formula  space group  method  remark  result
Al7 Ca1 La2  P4mm  ML-r2SCAN+rVV10  -  G-modulus 39.2 GPa
amorphous Si$_{0.6}$Na$_{0.36}$Ti$_{0.04}$O$_{1.46}$  -  ML-DFT-r2SCAN  a learned potential made the glass  static dielectric constant ε$_0$ 5.76